Crystal & Method & Remark & Electron barrier from the first layer into the second [eV] \\
\hline
InxAl1−xAs (x = 0.4375)/CdS1−xTex (x = 0.0625), pseudomorphic on In0.375Al0.625As(001) & ML-HSE06 + SOC & this method failed a lab check & -0.69 \\
ZnxCd1−xS (x = 0.5625)/In0.1875Al0.8125As0.4375P0.5625, pseudomorphic on Si0.78125Ge0.21875(001) & ML-HSE06 + SOC & this method failed a lab check & 0.26 \\
InxGa1−xAs (x = 0.3125)/InxGa1−xAs (x = 0.125), pseudomorphic on In0.8125Al0.1875As(001) & ML-HSE06 + SOC & this method failed a lab check & 0.09 \\
ZnSe1−xTex (x = 0.3125)/Al0.375Ga0.625As0.875Sb0.125, pseudomorphic on GaAs(001) & ML-HSE06 + SOC & this method failed a lab check & 0.14 \\
In0.4375Ga0.5625As0.0625P0.9375/In0.1875Al0.5Ga0.3125As, pseudomorphic on InAs(001) & ML-HSE06 + SOC & this method failed a lab check & 0.19 \\
ZnSe/MgS1−xTex (x = 0.125), pseudomorphic on MgS0.9375Te0.0625(001) & ML-HSE06 + SOC & this method failed a lab check & 0.53 \\
InP1−xSbx (x = 0.4375)/In0.375Al0.4375Ga0.1875Sb, pseudomorphic on Al0.1875Ga0.8125Sb(001) & ML-HSE06 + SOC & this method failed a lab check & 0.78 \\
InxGa1−xAs (x = 0.875)/In0.25Al0.75As0.3125Sb0.6875, pseudomorphic on In0.625Al0.375As(001) & ML-HSE06 + SOC & this method failed a lab check & 1.18 \\